| compound | symmetry | case | theory | E_surf [J/m^2] |
|---|---|---|---|---|
| eta-Fe2C | - | (201) surface | ML-DFT-r2SCAN | 1.95 |
| orthorhombic Mg2HgS3 | No. 36 | (110) surface | ML-DFT-r2SCAN | 0.47 |